Neural-network predictions for possibly hypothetical materials (not calculations)

With ML-r2SCAN+U, we obtain for Ti12FeCu4IrO30 (P-1) a shear modulus G of 58 GPa.